Estimated by a model fitted to DFT

ML-predicted r²SCAN+rVV10 run on I41/amd YSi2(001) on Fm-3m CeO2(110) (remark: this method failed a lab check: work of separation) finished: work of interfacial separation = 1.19 J m-2
ML-predicted r²SCAN+rVV10 run on FeRh(110) on CuAlTe2(001) (remark: this method failed a lab check: work of separation) finished: work of interfacial separation = 1.56 J m-2
ML-predicted r²SCAN+rVV10 run on Im-3m Ta(110) on Pnma Mg2SiO4(010) (remark: this method failed a lab check: work of separation) finished: work of interfacial separation = 1.77 J m-2
ML-predicted r²SCAN+rVV10 run on Cu(001) on top of Al2O3(01−12) (corundum type) (remark: this method failed a lab check: a work of adhesion's change between two substrates) finished: work of separation (WoS) = 1.14 J m-2
ML-predicted r²SCAN+rVV10 run on FeAl3Si2(001) on Ag(110) finished: work of interfacial separation = 2.48 J m-2
ML-predicted r²SCAN+rVV10 run on TiAl(101) on CoSi2(110) (fluorite structure) (remark: this method has passed no lab check, and failed one on pairs that react) finished: work of separation (WoS) = 3.57 J m-2
ML-predicted r²SCAN+rVV10 run on P4/nmm HfSiS(001) on I41/a SrMoO4(001) (remark: this method failed a lab check: work of separation) finished: work of interfacial separation = 0.36 J m-2
ML-predicted r²SCAN+rVV10 run on P-4m2 HgCdTe2(100) [zincblende (110)] on I4/mmm Ba2ZnN2(110) finished: work of interfacial separation = 0.65 J m-2
ML-predicted r²SCAN+rVV10 run on Ta3B2(110) on SrHBr(001) (remark: this method failed a lab check: work of separation) finished: work of interfacial separation = 0.59 J m-2
ML-predicted r²SCAN+rVV10 run on PmPo(100) on ScB2(0001) finished: work of interfacial separation = 2.17 J m-2
ML-predicted r²SCAN+rVV10 run on AlP(110) on ScN(100) finished: work of interfacial separation = 0.76 J m-2
ML-predicted r²SCAN+rVV10 run on TmTl(111) on MoSi2(001) finished: work of interfacial separation = 2.61 J m-2
ML-predicted r²SCAN+rVV10 run on RbF(100) on LaCuOSe(101) finished: work of interfacial separation = 0.66 J m-2
ML-predicted r²SCAN+rVV10 run on P41212 Ti5Si4(001) on P2/c MgWO4(010) (remark: this method failed a lab check: work of separation) finished: work of interfacial separation = 1.67 J m-2
ML-predicted r²SCAN+rVV10 run on Mo(110) on GeSe(100) (remark: this method failed a lab check: work of separation) finished: work of interfacial separation = 2.25 J m-2
ML-predicted r²SCAN+rVV10 run on F-43m CdTe(110) on Pnma ThSe2(100) finished: work of interfacial separation = 0.31 J m-2
ML-predicted r²SCAN+rVV10 run on WSe2(0001) on AlAsO4(0001) finished: work of interfacial separation = 0.32 J m-2
ML-predicted r²SCAN+rVV10 run on Cu2CdSiSe4(010) on SnO2(110) finished: work of interfacial separation = 0.79 J m-2
ML-predicted r²SCAN+rVV10 run on Pm-3m Sr3SnO(100) on I-42d AgGaS2(101) (remark: this method failed a lab check: work of separation) finished: work of interfacial separation = 1.59 J m-2
ML-predicted r²SCAN+rVV10 run on Be(0001) on Cu2WS4(001) (remark: this method failed a lab check: work of separation) finished: work of interfacial separation = 0.23 J m-2
ML-predicted r²SCAN+rVV10 run on P63/mmc Ru(10-10) on P42/mmc PtS(110) (remark: this method failed a lab check: work of separation) finished: work of interfacial separation = 3.04 J m-2
ML-predicted r²SCAN+rVV10 run on Ce(111) on top of Mg-terminated aluminium diboride-structured MgB2(0001) (remark: this method has passed no lab check, and failed one on pairs that react) finished: work of separation (WoS) = 2.01 J m-2
ML-predicted r²SCAN+rVV10 run on Re(0001) on NbC(100) finished: work of interfacial separation = 3.68 J m-2
ML-predicted r²SCAN+rVV10 run on Ir(111) on LaRhO3(100) (remark: this method failed a lab check: work of separation) finished: work of interfacial separation = 2.58 J m-2
ML-predicted r²SCAN+rVV10 run on ScTe(10-11) on TiN(100) finished: work of interfacial separation = 1.05 J m-2
ML-predicted r²SCAN+rVV10 run on TiAl3(112) on Hf(10-10) finished: work of interfacial separation = 3.48 J m-2
ML-predicted r²SCAN+rVV10 run on W(110) on top of antifluorite-structured Na2O(111) (remark: this method failed a lab check: a work of adhesion's change between two substrates) finished: work of separation (WoS) = 0.53 J m-2
ML-predicted r²SCAN+rVV10 run on Ta2AlC(0001) on Ir(111) finished: work of interfacial separation = 6.62 J m-2
ML-predicted r²SCAN+rVV10 run on K(110) on LaSeF(10-12) (remark: this method failed a lab check: work of separation) finished: work of interfacial separation = 0.8 J m-2
ML-predicted r²SCAN+rVV10 run on YIr2(111) on tetragonal GeO2(101) (remark: this method failed a lab check: work of separation) finished: work of interfacial separation = 2.97 J m-2
ML-predicted r²SCAN+rVV10 run on P4/mmm CoPt(001) on I4/mcm TlInSe2(100) (remark: this method failed a lab check: work of separation) finished: work of interfacial separation = 1.89 J m-2
ML-predicted r²SCAN+rVV10 run on ZrOS(110) on LaOF(100) finished: work of interfacial separation = 2.03 J m-2